Machine-learning estimates, not calculations

| Compound | Space group | System | Functional | Remark | Result |
|---|---|---|---|---|---|
| monoclinic ZrO2 | - | Ba in place of one Zr atom paired with substitutional C on the O sublattice | ML-estimated HSE06 | - | binding energy (positive if they attract) (Ba_Zr(-2) + C_O(+1) → Ba_Zr–C_O(-1)) 1.56 eV |
| α-quartz SiO2 | - | complex of substitutional Cd on the Si sublattice and Zr in place of one Si atom | estimated HSE06 | - | binding energy of the complex formed via Cd_Si(0) + Zr_Si(0) → Cd_Si–Zr_Si(0) 0.88 eV |
| HfZrO4 | Pc | Sb on Hf's site next to Ta on Hf's site, an ordered alloy | surrogate HSE06 | - | binding energy with pair and constituents neutral 1.28 eV |
| monoclinic Ga$_{2}$O$_{3}$ | - | gallium-site silicon paired with vanadium at an interstitial site | ML-estimated HSE06 | shallow levels aren't counted | trap level E$_{t}$ − E$_{v}$ (3+/2+) 2.85 eV |
| 4H-SiC | - | P on C's site next to a vacancy of C | ML-HSE06 | shallow levels aren't counted | ε(0/-1) − E_V 2.23 eV |
| SiGe, ordered as zinc blende (the real alloy is random) | - | complex of a Be atom occupying a Ge site and interstitial Fe | ML-predicted HSE06 | shallow levels aren't counted | ε(0/-1) − E_V 0.2 eV |
| C | Fd-3m | one Sb atom in place of a host C atom and the F interstitial side by side | ML-predicted HSE06 | - | E_B (neutral) 6.43 eV |
| wurtzite GaN | - | Ga_i interstitial beside Hf substituting for Ga | estimated HSE06 | shallow levels aren't counted | transition level above valence band (+4/+2) 1.52 eV |
| InGaZnO4 | P2/m | nearest-neighbour pair of one Y atom in place of a host In atom and the Ga monovacancy, an ordered alloy | ML-predicted HSE06 | - | association energy for Y_In(+1) + v_Ga(0) → Y_In–v_Ga(+1) 0.8 eV |
| wurtzite AlN | - | Si substituting for N in the first coordination shell of one Ca atom in place of a host Al atom | surrogate HSE06 | - | binding energy (positive if they attract) (between neutral defects) 2.03 eV |
| rhombohedral LaAlO3 | R-3c | P_O-V_La pair | estimated HSE06 | shallow levels aren't counted | thermodynamic +2/0 level above the valence band 2.12 eV |
| beta-Si3N4 | - | P substituting for N next to the Si monovacancy | surrogate HSE06 | shallow levels aren't counted | transition level below conduction band (+2/+1) 4.11 eV |
| MgO | Fm-3m | C_O-Be_i complex | ML-predicted HSE06 | shallow levels aren't counted | energy of the +6/+4 transition above the valence band top 0.94 eV |
| zinc-blende GaAs | - | one Se atom in place of a host As atom immediately neighbouring the F-on-As substitution | ML-predicted HSE06 | - | binding energy (positive if they attract) (F_As(0) + Se_As(+1) → F_As–Se_As(+1)) 0.48 eV |
| o-HfO2 | Pca21 | Na on Hf's site next to interstitial O | ML-predicted HSE06 | - | neutral binding energy 1.74 eV |
| tetragonal SrTiO3 | - | Cl_O-Y_Ti complex | ML-estimated HSE06 | - | binding energy when E_F lies at the host's own trapped hole's level 0.1 eV |
| wurtzite ZnO | - | Al_Zn substitutional defect next to Y on the Zn sublattice | ML-estimated HSE06 | - | neutral binding energy -0.42 eV |
| zinc-blende ZnSe | - | Si_i in the +1 charge state | estimated HSE06 | - | long-range migration barrier 0.78 eV |
| zircon-type HfSiO4 | - | La_Hf-Be_i pair | ML-HSE06 | shallow levels aren't counted | distance of the +1/-1 level below the conduction band 1.93 eV |
| Al2O3 | C2/m | +3 state of Ta(i), θ-phase | ML-predicted r2SCAN | - | diffusion barrier 1.68 eV |
| zinc-blende GaSb | - | Fe substituting for Ga next to Cl at an interstitial site | ML-estimated HSE06 | shallow levels aren't counted | ε(0/-1) above the valence band maximum 0.61 eV |
| quartz-type GeO2 | - | B replacing a Ge atom next to Ti substituting for Ge | ML-HSE06 | - | reaction energy gain for B_Ge(+1) + Ti_Ge(+1) → B_Ge–Ti_Ge(+2) 0.29 eV |
| bixbyite In2O3 | - | O monovacancy and Nb substituting for In side by side | ML-predicted HSE06 | shallow levels aren't counted | transition level above valence band (+4/+2) 2.08 eV |
| ZB InP | - | nearest-neighbor pair of a N atom at an interstitial site and a Ge_In substitution | ML-estimated HSE06 | - | binding energy (positive if they attract) (Ge_In(+1) + N_i(-1) → Ge_In–N_i(0)) 0.84 eV |